Machine-learning estimates, not calculations

According to ML-r2SCAN+rVV10, orthorhombic Ti9Se2(100) on an antifluorite Rh2P(111) substrate has an interface separation energy of 4.05 J m-2.

At the ML-r2SCAN+rVV10 level, Pm-3m MgAu(100) on I41/amd Mo2N(100) shows an interface separation energy of 2.27 J m-2.